Every entry in this file is a machine-learned estimate of what the listed functional would return, not a calculated or measured result. Some random noise has been added.

Question: For a film of TiN(001) on lithium niobate-type LiTaO3(11-20) with Mg at 4.9 atoms per nm² at the interface (remark: this method failed a lab check: a work of adhesion's change between two substrates), what is the relaxed work of separation in surrogate r2SCAN+rVV10? Answer: 1.3 J m-2.
The surrogate r2SCAN meta-GGA result for the work of separation (relaxed, with the impurity staying on whichever surface gives the lower energy) of CuPd(110) in contact with rutile-type RuO2(100) across an interface containing C at a dose of 1.3e15 cm^-2 (remark: not checked against measurements) is about 0.5 J m-2.
When Ru(0001) on CrB-type TaB(111) with S at 11.5 atoms per nm² where the two meet (remark: this method has passed no lab check, and failed one on pairs that react) is treated with surrogate r2SCAN+rVV10, the work of separation after relaxation is 2.0 J m-2.
Property: relaxed work of adhesion; system: W(110) bonded to rock salt-type NaF(001) with C at a coverage of 0.42 ML in between (remark: this method failed a lab check: a work of adhesion's change between two substrates); surrogate r2SCAN+rVV10 value: 0.41 J m-2.
Question: For Co(0001) on bixbyite-type Y2O3(110) with 3/4 ML of Cl where the two meet (remark: not checked against measurements), what is the work of separation (relaxed separated slabs minus the joined interface, per unit area, with the impurity on its preferred side) in surrogate r2SCAN meta-GGA? Answer: 0.5 J m-2.
